Estimates for ideal, clean interfaces

Compound; Theory; Remark; Ideal work of separation [J m-2]
P63/mmc Sm(0001) on R-3m RbTbSe2(11-20); ML-r2SCAN+rVV10; this method failed a lab check: work of separation; 1.4
Fm-3m KI(100) on Pnma Sr2Si(100); ML-r2SCAN+rVV10; -; 0.4
SnO2(100) on an OsAl2(001) substrate; ML-r2SCAN+rVV10; -; 3.1
Fd-3m LaRu2(111) on Fm-3m Cu(111); ML-r2SCAN+rVV10; -; 2.5
Sc(0001) on Pt-terminated delafossite-structured PtCoO2(0001); ML-r2SCAN+rVV10; this method has passed no lab check, and failed one on pairs that react; 7
YbHg(110) on a CuInTe2(110) substrate; ML-r2SCAN+rVV10; this method failed a lab check: work of separation; 1.5
Ag2SeO4(001) on a BaCO3(100) substrate; ML-r2SCAN+rVV10; -; 0.7
LaTe(100) on a NiSi2(111) substrate; ML-r2SCAN+rVV10; -; 1.8
RuB2(100) on an YGa2(11-20) substrate; ML-r2SCAN+rVV10; -; 2.7
P63/mmc MoTe2(0001) on Pnnm RuSb2(110); ML-r2SCAN+rVV10; -; 0.4
TaN(10-11) [P-62m] on a NiSb2(010) substrate; ML-r2SCAN+rVV10; -; 1.8
P63/mmc Er(0001) on Fm-3m ZrN(100); ML-r2SCAN+rVV10; -; 2.4
P6/mmm HfB2(11-20) on P-3m1 Ni2In3(10-10); ML-r2SCAN+rVV10; -; 3.2
P63/mmc Er(0001) on Pm-3m ErMg(111); ML-r2SCAN+rVV10; -; 2.3
Ta(110) on litharge-structured SnO(001); ML-r2SCAN+rVV10; this method failed a lab check: a work of adhesion's change between two substrates; 1.6
Cmcm YGe3(010) on I-42d CuGaSe2(101); ML-r2SCAN+rVV10; this method failed a lab check: work of separation; 1.7
Sb2Se3(100) on a Li2Te(110) substrate; ML-r2SCAN+rVV10; -; 0.2
P63/mmc Os(10-11) on Fm-3m LaBi(100); ML-r2SCAN+rVV10; -; 2.6
NbIr3(111) on a HfS2(0001) substrate; ML-r2SCAN+rVV10; this method failed a lab check: work of separation; 1.3
P63/mmc MnTe(10-12) on P-3m1 CaMg2Bi2(0001); ML-r2SCAN+rVV10; -; 0.7
hexagonal YSi2(10-10) on a NbP(103) substrate; ML-r2SCAN+rVV10; -; 1.8
Na(110) on rutile-structured SnO2(100); ML-r2SCAN+rVV10; this method failed a lab check: a work of adhesion's change between two substrates; 1.6
P63/mmc Mg(0001) on Ibam SiS2(100); ML-r2SCAN+rVV10; this method failed a lab check: work of separation; 0.2
R-3m NaErS2(0001) on Cmcm Ta3N5(001); ML-r2SCAN+rVV10; -; 1.1